According to ML-r2SCAN meta-GGA, a dilute Mn dopant in cubic gold [Fm3̄m, No. 225] has a solution enthalpy referenced to the pure solute element of -0.88 eV.
According to ML-r2SCAN+rVV10, monoclinic TiPtLa [C2/m, No. 12] has a plasma energy of 2.83 eV.
At the ML-r2SCAN meta-GGA level, the (22-1) surface of Li4Al3Zn2F17 [C2/c] shows a γ_surf of 0.65 J m⁻².